Calculated results with some random noise added

1. m-HfO2, complex of Hf-site Ba and a Cu interstitial defect: approximate DFT-HSE06 association energy ((Ba_Hf-Cu_i)^3- formed from Ba_Hf^2- + Cu_i^-, energy cost of separating the pair) 0.1 eV